| Compound | Symmetry | System | Functional | Remark | Result |
|---|---|---|---|---|---|
| amorphous Al67Y18Si8Sc7 oxide | - | - | ML-r2SCAN | a learned potential made the glass | predicted bandgap with tail states 4.31 eV |
| Sr3Mg3Cd16Ge2Te24 | P4/mmm | - | ML-r2SCAN+rVV10 | - | E_form -0.68 eV/atom |
| Mo2Zn2O8(OH)2·H2O | P2_12_12 | (110) surface plane | ML-r2SCAN+U+rVV10 | - | surface energy γ 0.49 J m-2 |
| Fm-3m Rh(100) on R-3m CdCN2(01-12) | - | - | ML-r2SCAN+rVV10 with HSE06 band edges | this method failed a lab check | Schottky barrier to the conduction band 1.96 eV |
| CoAl(110) deposited on CdF2(111) | - | - | ML-r2SCAN+rVV10 | this method failed a lab check | work of separation W_sep 1.00 J m-2 |
| N dissolved in Ru at 750 K | - | - | ML-r2SCAN | - | ΔG_seg at grain boundaries -1.11 eV |
| Pt2SnO6 | Pnn2 | (110) surface | ML-r2SCAN | - | surface energy γ 1.51 J m-2 |
| TiN(001) on HfO2(001) (baddeleyite structure) | - | - | ML-r2SCAN+rVV10 with HSE06 band edges | - | Schottky barrier to the conduction band 1.23 eV |
| amorphous hafnium germanium niobium oxide (Ge/(Hf+Ge+Nb) = 0.34, Nb/(Hf+Ge+Nb) = 0.15) | - | - | ML-r2SCAN+rVV10 | a learned potential made the glass | material density 6.71 g/cm^3 |
| Mo3O2S4 | Cm | - | ML-r2SCAN | - | electron effective mass 1.08 m0 |
| Y2Zr2O2N2Br3F | Pmmn | - | an ML model of an optimally tuned hybrid with spin-orbit coupling | - | predicted electronic band gap 3.94 eV |
| Pd5In3 contact to GaSb(001) | - | - | ML-r2SCAN with HSE06 band edges | this method failed a lab check | Schottky barrier to the conduction band 0.35 eV |
| tetragonal MnO2(110)/orthorhombic BaSiN2(010) heterostructure | - | - | ML-r2SCAN+rVV10 with HSE06 band edges | - | barrier height for holes going from MnO2 to BaSiN2 -1.11 eV |
| TaFe4P2 | P42/mnm | (110) surface | ML-r2SCAN | - | E_vac − E_F 4.28 eV |
| cubic Li2Se(110)/cubic ThO2(110) heterostructure, lattice match 2 | - | - | ML-r2SCAN+rVV10 with HSE06 band edges | - | barrier height for holes going from Li2Se to ThO2 2.13 eV |
| Mo3Mn | P4/nmm | (001) surface | ML-r2SCAN | - | E_vac − E_F 3.87 eV |